{"compound": "tetragonal Fr₂AgF₈", "space_group": "I4/mmm", "method": "ML-r²SCAN shifted to the HSE06 gap", "direct-transition absorption coefficient α(589 nm) [per μm]": 0.1}
{"compound": "rhombohedral LiNpSb₂Te₆", "space_group": "R3", "method": "ML-r²SCAN+rVV10 shifted to the HSE06 gap", "direct-transition absorption coefficient α(589 nm) [per μm]": 40.2}
{"compound": "tetragonal Rb₂Ca₂BiAs", "space_group": "P4mm", "method": "ML-r²SCAN shifted to the HSE06 gap + SOC", "direct-transition absorption coefficient α(589 nm) [per μm]": 5.9}
{"compound": "monoclinic Sc₂Ti₄O₉", "space_group": "Cc", "method": "ML-r²SCAN+U shifted to the HSE06 gap", "direct-transition absorption coefficient α(589 nm) [per μm]": 0.8}
{"compound": "orthorhombic MgHgPdO₄", "space_group": "Imma", "method": "ML-r²SCAN shifted to the HSE06 gap", "direct-transition absorption coefficient α(589 nm) [per μm]": 0.2}
{"compound": "orthorhombic C₁₃H₁₄FSbN₂", "space_group": "Immm", "method": "ML-r²SCAN+rVV10 shifted to the HSE06 gap", "direct-transition absorption coefficient α(589 nm) [per μm]": 0.0}
{"compound": "triclinic TlO₃Br", "space_group": "P1̄", "method": "ML-r²SCAN+rVV10 shifted to the HSE06 gap", "direct-transition absorption coefficient α(589 nm) [per μm]": 0.1}
{"compound": "Fe2Mo3HO8", "space_group": "Pmn21", "method": "ML-r²SCAN+U shifted to the HSE06 gap", "direct-transition absorption coefficient α(589 nm) [per μm]": 7.9}
{"compound": "C4H9N9O5", "space_group": "P-1", "method": "ML-r²SCAN+rVV10 shifted to the HSE06 gap", "direct-transition absorption coefficient α(589 nm) [per μm]": 0.0}
{"compound": "tetragonal Sr₃Lu₂ScCo₁₂O₂₁", "space_group": "P4̄m2", "method": "ML-r²SCAN+U shifted to the HSE06 gap", "direct-transition absorption coefficient α(589 nm) [per μm]": 0.5}
{"compound": "monoclinic N₁₄H₁₂S₆", "space_group": "C2/c", "method": "ML-r²SCAN+rVV10 shifted to the HSE06 gap", "direct-transition absorption coefficient α(589 nm) [per μm]": 0.0}
{"compound": "trigonal SrBPO₅", "space_group": "P3₂21", "method": "ML-r²SCAN shifted to the HSE06 gap", "direct-transition absorption coefficient α(589 nm) [per μm]": 0.0}
{"compound": "triclinic B₂₃H₁₈Ag₂P₁₂", "space_group": "P1", "method": "ML-r²SCAN+rVV10 shifted to the HSE06 gap", "direct-transition absorption coefficient α(589 nm) [per μm]": 0.2}
{"compound": "triclinic Fr₃Cu₂I₈F₃", "space_group": "P1̄", "method": "ML-r²SCAN shifted to the HSE06 gap", "direct-transition absorption coefficient α(589 nm) [per μm]": 20.5}
{"compound": "orthorhombic Tl₃TaSe₂O₂", "space_group": "Fmm2", "method": "ML-r²SCAN shifted to the HSE06 gap + SOC", "direct-transition absorption coefficient α(589 nm) [per μm]": 0.2}
{"compound": "hexagonal SrBi₂S(BS₃)₂", "space_group": "P6₃/m", "method": "ML-r²SCAN shifted to the HSE06 gap + SOC", "direct-transition absorption coefficient α(589 nm) [per μm]": 6.0}